Machine-learning estimates, not calculations

We ran surrogate HSE06 on a complex of one Ti atom in place of a host Al atom and one Re atom in place of a host Al atom at nearest-neighbour separation in sapphire (Al2O3) (remark: shallow levels aren't counted) and found that its thermodynamic -1/-2 level above the valence band is 6.98 eV.

We ran ML-HSE06 on one Se atom in place of a host O atom with substitutional Fe on the Zr site as its nearest neighbour in monoclinic ZrO2 (P21/c) (remark: shallow levels aren't counted) and found that its +3/+2 level relative to the VBM is 0.96 eV.